Crystal, Functional, Remark, n-type Schottky barrier height [eV]
Fm-3m Pd(110) on P-3m1 CaCd2As2(0001), ML-r2SCAN+rVV10 with HSE06 band edges, this method failed a lab check, 0.6
cubic Co₂MnSn(100) on top of rhombohedral Al₂O₃(0001), ML-r2SCAN+rVV10 with HSE06 band edges, this method failed a lab check, 4.1
hexagonal WB₂(0001) on top of GeC(110) [F4̄3m], ML-r2SCAN+rVV10 with HSE06 band edges, this method failed a lab check, 0.8
"monoclinic Pd₇Se₂(001) on top of cubic SrO(100), fit 2", ML-r2SCAN+rVV10 with HSE06 band edges, this method failed a lab check, 2.6
hexagonal Ru(0001) on top of orthorhombic PbZrO₃(001), ML-r2SCAN+rVV10 with HSE06 band edges, this method failed a lab check, 1.1
rhombohedral Ti₅Al₂C₃(0001) on top of tetragonal Sr₂ZnN₂(001), ML-r2SCAN+rVV10 with HSE06 band edges, this method failed a lab check, 0.7
P-3m1 PtSe2(0001) on P-1 Te3SeO8(001), ML-r2SCAN+rVV10 with HSE06 band edges, this method failed a lab check, 1.9
cubic ZrIr₃(110) on top of triclinic HfZrO₄(001) [baddeleyite (001)], ML-r2SCAN+rVV10 with HSE06 band edges, this method failed a lab check, 1.6
Pm-3m ScPt(110) on Pnna BiTaO4(010), ML-r2SCAN+rVV10 with HSE06 band edges, this method failed a lab check, 0.8
cubic CoGa(110) on top of rhombohedral CaCN₂(011̄2), ML-r2SCAN+rVV10 with HSE06 band edges, this method failed a lab check, 2.7
I4/mmm MoSi2(101) on P-4m2 Ga2AsP(100) [zincblende (110)], ML-r2SCAN+rVV10 with HSE06 band edges, this method failed a lab check, 0.8
"Fd-3m TiW(110) [bcc (110)] on I4/mmm OsAl2(101), fit 3", ML-r2SCAN+rVV10 with HSE06 band edges, this method failed a lab check, 0.7
cubic NdHg(100) on top of tetragonal BaHBr(001), ML-r2SCAN+rVV10 with HSE06 band edges, this method failed a lab check; 4f levels left out, 0.5
P21/c MoO2(100) on R-3m YOF(0001), ML-r2SCAN+rVV10 with HSE06 band edges, this method failed a lab check, 2.9
"P63/mmc Ti2AlN(0001) on Fm-3m ZrO2(111), fit 2", ML-r2SCAN+rVV10 with HSE06 band edges, this method failed a lab check, 0.7
tetragonal RuO₂(100) on top of orthorhombic BaMgF₄(010), ML-r2SCAN+rVV10 with HSE06 band edges, this method failed a lab check, 4.5